Output of a DFT surrogate for known or invented materials (not first-principles results).

AlP–SiSn (Sn fraction 0.09375) heterointerface (substrate: ZnSe(001)) by ML-HSE06 with spin–orbit coupling (remark: this method failed a lab check) → valence-band edge of AlP above that of Si0.90625Sn0.09375 -0.97 eV
Al0.1875Ga0.8125As0.875P0.125–Si0.21875Ge0.6875Sn0.09375 heterointerface (substrate: Si0.75Ge0.25(001)) by ML-HSE06 with spin–orbit coupling (remark: this method failed a lab check) → valence-band edge of Al0.1875Ga0.8125As0.875P0.125 above that of Si0.21875Ge0.6875Sn0.09375 -0.76 eV
MgSTe (Te fraction 0.6875)–ZnMgTe (Zn fraction 0.3125) heterointerface (substrate: MgSe0.1875Te0.8125(110)) by ML-HSE06 with spin–orbit coupling (remark: this method failed a lab check) → valence-band edge of MgS0.3125Te0.6875 above that of Zn0.3125Mg0.6875Te -0.30 eV
Zn0.5Cd0.25Mg0.25S0.6875Se0.3125–InP heterointerface (substrate: GaAs(110)) by ML-HSE06 with spin–orbit coupling (remark: this method failed a lab check) → valence-band edge of Zn0.5Cd0.25Mg0.25S0.6875Se0.3125 above that of InP -1.22 eV
Si0.625Ge0.34375Sn0.03125/Zn0.4375Cd0.5625S on AlAs0.3125P0.6875(001) by ML-HSE06 with spin–orbit coupling (remark: this method failed a lab check) → valence-band edge of Si0.625Ge0.34375Sn0.03125 above that of Zn0.4375Cd0.5625S 1.59 eV
In0.375Ga0.625As0.9375Sb0.0625–ZnMgSe (Zn fraction 0.375) heterointerface (substrate: InP(001)) by ML-HSE06 with spin–orbit coupling (remark: this method failed a lab check) → valence-band edge of In0.375Ga0.625As0.9375Sb0.0625 above that of Zn0.375Mg0.625Se 1.52 eV
CdS0.75Te0.25/Zn0.125Mg0.875S on InAs0.156P0.844(001) by ML-HSE06 with spin–orbit coupling (remark: this method failed a lab check) → valence-band edge of CdS0.75Te0.25 above that of Zn0.125Mg0.875S 1.28 eV
GaN0.75Sb0.25/Al0.25Ga0.75As0.25P0.75 on GaAs(001) by ML-HSE06 with spin–orbit coupling (remark: this method failed a lab check) → valence-band edge of GaN0.75Sb0.25 above that of Al0.25Ga0.75As0.25P0.75 0.35 eV
AlGaSb (Al fraction 0.375)–In0.6875Ga0.3125As0.625Sb0.375 heterointerface (substrate: In0.875Al0.125P(001)) by ML-HSE06 with spin–orbit coupling (remark: this method failed a lab check) → valence-band edge of Al0.375Ga0.625Sb above that of In0.6875Ga0.3125As0.625Sb0.375 0.19 eV
InAlAs (In fraction 0.75)–In0.1875Al0.8125As0.25Sb0.75 heterointerface (substrate: InAs(110)) by ML-HSE06 with spin–orbit coupling (remark: this method failed a lab check) → valence-band edge of In0.75Al0.25As above that of In0.1875Al0.8125As0.25Sb0.75 -0.28 eV
InGaAs (In fraction 0.375)–InAs heterointerface (substrate: InP(001)) by ML-HSE06 with spin–orbit coupling (remark: this method failed a lab check) → valence-band edge of In0.375Ga0.625As above that of InAs -0.09 eV
ZnSTe (Te fraction 0.9375)–In0.25Al0.75As0.125Sb0.875 heterointerface (substrate: GaSb(001)) by ML-HSE06 with spin–orbit coupling (remark: this method failed a lab check) → valence-band edge of ZnS0.0625Te0.9375 above that of In0.25Al0.75As0.125Sb0.875 -0.44 eV